Within ML-HSE06, the (100) face of tetragonal Ca₃O₇Zr₂ in I4/mmm, no. 139 (from the bulk band edges) is found to have an IP of 5.53 eV.
Within ML-DD-RSH-CAM, the H_N defect in orthorhombic H₄N₄TcV in Pmma, no. 51 (remark: further charges may be stable) is found to have a (0/-) charge transition level above the VBM of 1.51 eV.
Within ML-r²SCAN, monoclinic Al₅Ba₃Ge₄Si₃ in Cm, no. 8 is found to have a ΔH_f of -0.33 eV per atom.
orthorhombic Ca₃Hf₃N₁₄V₂Zr₈ in Fddd, no. 70 was studied in ML-r²SCAN, where its modulus of rigidity equals 151 GPa.
Within an ML model of a dielectric-dependent hybrid+SOC, the Sr₀.₅Pb₀.₅TiO₃/AgTaO₃ interface, coherently strained to (001)-oriented NaNbO₃ (remark: this method failed a lab check) is found to have an electron barrier from Sr₀.₅Pb₀.₅TiO₃ into AgTaO₃ of 0.15 eV.
tetragonal P₃Pt₆Sm₂ in I4₁/amd, no. 141 was studied in ML-r²SCAN, where its ΔH_f equals -1.09 eV per atom.
Within ML-HSE06 on a learned potential's paths, Ga migration by the vacancy mechanism in Mg3Ga8Sb3As11 in P21 (charge: 3, path: the easiest) is found to have a migration barrier E_m of 1.50 eV.
Within ML-r²SCAN, tetragonal As₂P₄Sn₃SrZn₂ in P4̄m2, no. 115 is found to have a B_0 of 59 GPa.